Estimated by a model fitted to DFT

With ML-estimated HSE06, we obtain for a complex of In replacing a Zr atom and substitutional Si on the O sublattice in baddeleyite (ZrO2) a defect-pair binding energy for In_Zr(-1) + Si_O(+6) → In_Zr–Si_O(+5) of 1.84 eV. With ML-predicted r2SCAN, we obtain for B migration by the interstitial mechanism in GeO2 (P3121) (α-quartz, charge +1) an energy barrier for diffusion (excluding formation) of 1.48 eV. With surrogate r2SCAN, we obtain for interstitially diffusing Si in charge state +4 in YOF (R-3m) (rhombohedral) a diffusion barrier of 2.15 eV. Calculations on a complex of a C_Hf substitution and Sn at a Hf site in HfO2 (Pca21) with surrogate HSE06 (remark: shallow levels aren't counted) yield a ε(+2/+1) referenced to the valence band edge of 0.75 eV. With ML-predicted r2SCAN, we obtain for vacancy-mediated Cd diffusion in Y2O3 (Ia-3) (bixbyite, on Y's site, paired with a vacancy of Y, charge -4) an energy barrier for diffusion (excluding formation) of 2.35 eV. Calculations on diffusing W interstitials in the +6 charge state in In2O3 (bixbyite) with ML-HSE06 yield a rate-limiting migration barrier of 1.74 eV. With ML-predicted HSE06, we obtain for a Li_i interstitial beside a Li_i interstitial in zinc-blende GaAs a binding energy with pair and constituents neutral of -0.12 eV. Calculations on Ca on Ga's site next to Sr on Ga's site in α-GaN with ML-HSE06 yield a pair binding energy for a Fermi level at mid-gap of -0.49 eV. With estimated r2SCAN, we obtain for substitutional Te on the Pt sublattice diffusing with a Pt vacancy in fcc Pt a migration barrier of 1.36 eV. Calculations on a complex of S on the N site and interstitial O in w-AlN with ML-estimated HSE06 yield a binding energy (positive if they attract) (S_N(+1) + O_i(0) → S_N–O_i(+1)) of 0.18 eV. With ML-HSE06, we obtain for Be on Sn's site next to C on O's site in rutile SnO2 a fixed-charge binding energy for Be_Sn(-2) + C_O(+2) → Be_Sn–C_O(0) of 3.03 eV. Calculations on Bi substituting for Ge next to an extra, interstitial Cr atom in diamond-cubic Ge (Fd-3m) with ML-estimated HSE06 yield a binding energy at E_F = the conduction band's bottom of 0.21 eV.